amorphous (SiO2)0.623(P2O5)0.162(ZnO)0.18(B2O3)0.036 by ML-r2SCAN+rVV10 (remark: a learned potential made the glass) => density 2.56 g/cm³
V8CrMn2 (#12), (10-1) face by an ML model of the study of adsorption in HSE06+D4 (starting from r2SCAN's structures) => adsorption energy of H by HSE06+D4 -1.13 eV
MgAlSbO (#29) by ML-r2SCAN+rVV10 => formation energy -1.54 eV per atom
GaP0.625Sb0.375/HgTe on GaSb(001) by ML-HSE06+SOC (remark: this method failed a lab check) => electron barrier from the first layer into the second -0.37 eV